Surrogate-model predictions

Compound  Space group  System  Functional  Result
Ge  -  C-Te pair (CGe–TeGe)  surrogate HSE06  binding energy (positive if they attract) (Fermi level at the conduction band's bottom) 0.42 eV
zinc-blende CdTe  F-43m  I on Te's site next to interstitial H  surrogate HSE06  binding energy (positive if they attract) (I_Te(+1) + H_i(-1) → I_Te–H_i(0)) 0.7 eV